Estimated by a model fitted to DFT

ML-r2SCAN run on silicon, interstitial Cr atoms carrying total charge +3 finished: energy barrier for diffusion (excluding formation) = 1.21 eV
estimated HSE06 run on ZnTe [F-43m], Nb interstitial in the +4 charge state, zinc-blende finished: migration energy = 1.72 eV
ML-r2SCAN run on ZrO2 [P42/nmc], +2 state of Hf atom at an interstitial site, tetragonal finished: migration energy = 1.93 eV
ML-predicted r2SCAN run on Y3Al5O12 [Ia-3d], In migration by the interstitial mechanism, garnet, charge +1 finished: diffusion barrier = 0.73 eV
ML-estimated r2SCAN run on AlAs [F-43m], La_i with charge +3, zinc-blende finished: hopping barrier for long-range diffusion = 1.54 eV
ML-predicted r2SCAN run on InP [F-43m], interstitial W atom, q = +3, zinc-blende finished: migration barrier = 1.73 eV
ML-predicted r2SCAN run on AlN [P63mc], Te_N–V_N pair, q = 0, wurtzite finished: activation energy for migration = 5.05 eV
estimated r2SCAN run on HfO2, diffusing Fe interstitials in the +3 charge state, polar orthorhombic finished: migration barrier = 2.95 eV